Properties predicted by machine learning for real and hypothetical materials:

compound & space group & case & theory & defect formation energy [eV] \\
\hline
Ba2HBr2F & P21 & neutral bromine vacancy, under bromine-rich conditions & ML-r2SCAN & 4.33 \\